# ML estimates for real and hypothetical materials

- CuInS₂(110) [I4̄2d] covered by SrBi₂O₄(100) [C2/m]: ML-r2SCAN+rVV10 (remark: this method failed a lab check) separation work 0.48 J/m^2
- ZnSb₂O₆(100) [P4₂/mnm] covered by Tm(0001) [P6₃/mmc]: ML-r2SCAN+rVV10 (remark: this method failed a lab check) separation work 6.14 J/m^2
- PrBr₃(112̄0) [P6₃/m] covered by In(001) [I4/mmm]: ML-r2SCAN+rVV10 (remark: this method failed a lab check) separation work 0.18 J/m^2
- SrV₂O₆(001) [Pnma] covered by BAs(110) [F4̄3m]: ML-r2SCAN+rVV10 (remark: this method failed a lab check) separation work 0.85 J/m^2
- HfB₂(101̄1) [P6/mmm] covered by K₃OI(110) [Pm3̄m]: ML-r2SCAN+rVV10 (remark: this method failed a lab check) separation work 0.45 J/m^2
- Fm-3m CaO(100) on I4/mcm Ta2Si(101): ML-r2SCAN+rVV10 (remark: this method failed a lab check) separation work 1.51 J/m^2
- Pc Ag2ZnSiO4(010) on Pnma MoO3(100): ML-r2SCAN+rVV10 (remark: this method failed a lab check) separation work 0.42 J/m^2
- TiSe(101̄0) [P6₃/mmc] covered by NaYS₂(101̄4) [R3̄m]: ML-r2SCAN+rVV10 (remark: this method failed a lab check) separation work 0.54 J/m^2
- ZnTe(110) [F4̄3m] covered by La(0001) [P6₃/mmc]: ML-r2SCAN+rVV10 (remark: this method failed a lab check) separation work 1.65 J/m^2
- ZrO₂(111) [P2₁/c] covered by CuGaS₂(101) [I4̄2d]: ML-r2SCAN+rVV10 (remark: this method failed a lab check) separation work 0.82 J/m^2
- ZrN(100) [Fm3̄m] covered by Au(111) [Fm3̄m]: ML-r2SCAN+rVV10 (remark: this method failed a lab check) separation work 2.25 J/m^2
- KMnF₃(100) [Pm3̄m] covered by TaP(001) [I4₁md]: ML-r2SCAN+rVV10 (remark: this method failed a lab check) separation work 1.89 J/m^2
- InP(111)A [F4̄3m] covered by Te(101̄0) [P3₁21], fit 3: ML-r2SCAN+rVV10 (remark: this method failed a lab check) separation work 0.85 J/m^2
- Al₂O₃(011̄2) [R3̄c] covered by CsF(100) [Fm3̄m]: ML-r2SCAN+rVV10 (remark: this method failed a lab check) separation work 1.05 J/m^2
- Bi₂TeO₆(010) [Cmce] covered by Pt(100) [Fm3̄m]: ML-r2SCAN+rVV10 (remark: this method failed a lab check) separation work 1.89 J/m^2
- Ibam SiS2(100) on I4/mmm La2O2Te(101): ML-r2SCAN+rVV10 (remark: this method failed a lab check) separation work 0.25 J/m^2
- Im-3m Ta(110) on P4/nmm SrHBr(001): ML-r2SCAN+rVV10 (remark: this method failed a lab check) separation work 0.48 J/m^2
- Pm-3m SrTiO3(100) on Ibam Ti6Ge5(110): ML-r2SCAN+rVV10 (remark: this method failed a lab check) separation work 1.97 J/m^2
- PtIn₂(111) [Fm3̄m] covered by Pt(111) [Fm3̄m]: ML-r2SCAN+rVV10 (remark: this method failed a lab check) separation work 2.75 J/m^2
- Fm-3m Co(110) on I41/amd ZrSiO4(110): ML-r2SCAN+rVV10 (remark: this method failed a lab check) separation work 1.32 J/m^2
- Rb₂SnCl₆(111) [Fm3̄m] covered by MgCl₂(0001) [P3̄m1]: ML-r2SCAN+rVV10 (remark: this method failed a lab check) separation work 0.22 J/m^2
- Fm-3m SrCl2(111) on Fd-3m C(111), fit 3: ML-r2SCAN+rVV10 (remark: this method failed a lab check) separation work 0.73 J/m^2
- HfO₂(100) [P4₂/nmc] covered by Mg₂SiO₄(010) [Pnma]: ML-r2SCAN+rVV10 (remark: this method failed a lab check) separation work 2.02 J/m^2
- I-42d ZnSnP2(110) on Pn-3m Cu2O(110): ML-r2SCAN+rVV10 (remark: this method failed a lab check) separation work 1.40 J/m^2
- P63/mmc La(0001) on Fm-3m SrF2(110): ML-r2SCAN+rVV10 (remark: this method failed a lab check) separation work 0.71 J/m^2
- HfMo₂(111) [Fd3̄m] covered by Ni₃Ge(111) [Pm3̄m]: ML-r2SCAN+rVV10 (remark: this method failed a lab check) separation work 4.81 J/m^2
- AlInN₂(010) [Pmc2₁] [wurtzite (10-10)] covered by V₂AlC(0001) [P6₃/mmc]: ML-r2SCAN+rVV10 (remark: this method failed a lab check) separation work 3.61 J/m^2
- Pnma YF3(010) on Pm-3m BaZrO3(110): ML-r2SCAN+rVV10 (remark: this method failed a lab check) separation work 1.38 J/m^2
- ZrS₂(0001) [P3̄m1] covered by Co₂AlSi₂(011̄1) [P3̄m1]: ML-r2SCAN+rVV10 (remark: this method failed a lab check) separation work 0.79 J/m^2
- P2/c ScNbO4(010) on Fd-3m MgSc2S4(100): ML-r2SCAN+rVV10 (remark: this method failed a lab check) separation work 0.91 J/m^2
- La₂O₂Te(102) [I4/mmm] covered by RbCaF₃(100) [Pm3̄m]: ML-r2SCAN+rVV10 (remark: this method failed a lab check) separation work 0.94 J/m^2
- SnF₃(111) [Fm3̄m] covered by LiF(100) [Fm3̄m]: ML-r2SCAN+rVV10 (remark: this method failed a lab check) separation work 0.30 J/m^2